Surrogate-model predictions

{"formula": "I4/mmm Pt2Si(101) on Pnnm Zr2Se(100)", "xc": "ML-estimated r²SCAN+rVV10", "work of separation [J/m^2]": 2.09}
{"formula": "I41/amd Sn(101) on Cmcm InI(001)", "xc": "ML-estimated r²SCAN+rVV10", "remark": "this method failed a lab check: work of separation", "work of separation [J/m^2]": 0.45}
{"formula": "P63/mmc Co(0001) on P213 RhSi(111)", "xc": "ML-estimated r²SCAN+rVV10", "work of separation [J/m^2]": 3.66}
{"formula": "Bi2Te2Se(0001) on an AgGaTe2(101) substrate", "xc": "ML-estimated r²SCAN+rVV10", "work of separation [J/m^2]": 0.23}
{"formula": "Bi4Te3(10-14) on a Se(10-10) substrate", "xc": "ML-estimated r²SCAN+rVV10", "work of separation [J/m^2]": 0.34}
{"formula": "WN(0001) on a BaMg2As2(0001) substrate", "xc": "ML-estimated r²SCAN+rVV10", "remark": "this method failed a lab check: work of separation", "work of separation [J/m^2]": 2.19}
{"formula": "FeNi3(111) on a Fe2O3(0001) substrate", "xc": "ML-estimated r²SCAN+rVV10", "remark": "this method failed a lab check: work of separation", "work of separation [J/m^2]": 1.5}
{"formula": "Sc2S3(001) on a K2PtS2(001) substrate", "xc": "ML-estimated r²SCAN+rVV10", "work of separation [J/m^2]": 0.52}
{"formula": "ZnSnP2(100) on a SrO(100) substrate", "xc": "ML-estimated r²SCAN+rVV10", "work of separation [J/m^2]": 0.31}
{"formula": "IrSi(011) on a hexagonal Co(0001) substrate", "xc": "ML-estimated r²SCAN+rVV10", "work of separation [J/m^2]": 3.64}
{"formula": "Fm-3m ScB12(111) on P42/mnm RuO2(101)", "xc": "ML-estimated r²SCAN+rVV10", "work of separation [J/m^2]": 3.87}
{"formula": "K(100) on a Ni(100) substrate", "xc": "ML-estimated r²SCAN+rVV10", "work of separation [J/m^2]": 1.17}
{"formula": "Nb(111) on a LaRh(010) substrate", "xc": "ML-estimated r²SCAN+rVV10", "work of separation [J/m^2]": 2.47}
{"formula": "Pm-3m YZn(110) on Fm-3m Al(111)", "xc": "ML-estimated r²SCAN+rVV10", "work of separation [J/m^2]": 2.24}
{"formula": "CoPt(100) on a PtSe2(0001) substrate", "xc": "ML-estimated r²SCAN+rVV10", "work of separation [J/m^2]": 1.76}
{"formula": "Nb3Si2(110) on a Nb3Se4(10-10) substrate", "xc": "ML-estimated r²SCAN+rVV10", "work of separation [J/m^2]": 2.12}
{"formula": "P63/mmc Mg(10-10) on Fddd BaAu2P4(001)", "xc": "ML-estimated r²SCAN+rVV10", "remark": "this method failed a lab check: work of separation", "work of separation [J/m^2]": 1.69}
{"formula": "Fm-3m PbSe(100) on R-3m RbHoSe2(0001)", "xc": "ML-estimated r²SCAN+rVV10", "work of separation [J/m^2]": 0.23}
{"formula": "Fm-3m YH2(111) on C2/c Nb2O5(001)", "xc": "ML-estimated r²SCAN+rVV10", "remark": "this method failed a lab check: work of separation", "work of separation [J/m^2]": 1.66}
{"formula": "Al(100) on a NbTe4(110) substrate", "xc": "ML-estimated r²SCAN+rVV10", "work of separation [J/m^2]": 0.74}
{"formula": "RuSb2(101) on a CdTe(110) substrate", "xc": "ML-estimated r²SCAN+rVV10", "work of separation [J/m^2]": 0.87}
{"formula": "Ti3AlC2(0001) on a HoHg(100) substrate", "xc": "ML-estimated r²SCAN+rVV10", "work of separation [J/m^2]": 3.28}
{"formula": "Mo5Si3(100) on a TcP3(100) substrate", "xc": "ML-estimated r²SCAN+rVV10", "remark": "this method failed a lab check: work of separation", "work of separation [J/m^2]": 3.63}
{"formula": "ZrRu(100) on a MgO2H2(0001) substrate", "xc": "ML-estimated r²SCAN+rVV10", "remark": "this method failed a lab check: work of separation", "work of separation [J/m^2]": 0.91}
{"formula": "Zr3AlN(001) on a Ca3SiO(110) substrate", "xc": "ML-estimated r²SCAN+rVV10", "remark": "this method failed a lab check: work of separation", "work of separation [J/m^2]": 1.59}
{"formula": "Fd-3m NdMg2(110) on Fd-3m MgSc2S4(110)", "xc": "ML-estimated r²SCAN+rVV10", "remark": "this method failed a lab check: work of separation", "work of separation [J/m^2]": 1.44}
{"formula": "V(110)/B-terminated MoB2(0001) interface", "xc": "ML-estimated r²SCAN+rVV10", "remark": "this method has passed no lab check, and failed one on pairs that react", "work of separation [J/m^2]": 6.09}
{"formula": "fcc Co(111) on a SrF2(111) substrate", "xc": "ML-estimated r²SCAN+rVV10", "remark": "this method failed a lab check: work of separation", "work of separation [J/m^2]": 0.45}
{"formula": "Cr2AlC(0001) on a MoP(10-11) substrate", "xc": "ML-estimated r²SCAN+rVV10", "work of separation [J/m^2]": 4.88}
{"formula": "Ni(111) on BaWO4(001) (scheelite structure)", "xc": "ML-estimated r²SCAN+rVV10", "remark": "this method failed a lab check: a work of adhesion's change between two substrates", "work of separation [J/m^2]": 0.74}
{"formula": "CuAu3(111) on a NdB6(111) substrate", "xc": "ML-estimated r²SCAN+rVV10", "work of separation [J/m^2]": 2.13}
{"formula": "Pm-3m ZrIr3(100) on Fm-3m Rh(111)", "xc": "ML-estimated r²SCAN+rVV10", "work of separation [J/m^2]": 5.36}